Machine-learning estimates, not calculations

Crystal  Space group  Case  Theory  Remark  Result
HfO2  Pca21  complex of one Te atom in place of a host O atom and one Mg atom in place of a host Hf atom at nearest-neighbour separation  ML-estimated HSE06  shallow levels aren't counted  -2/-4 level, VBM-referenced 6.04 eV
β-Ga2O3  -  complex of Mo replacing a Ga atom and a Ga atom at an interstitial site  ML-predicted HSE06  shallow levels aren't counted  energy of the +5/+4 transition above the valence band top 1.17 eV
4H-SiC  -  Sc substituting for Si paired with Se on the Si site  ML-estimated HSE06  shallow levels aren't counted  transition level above valence band (+1/0) 2.31 eV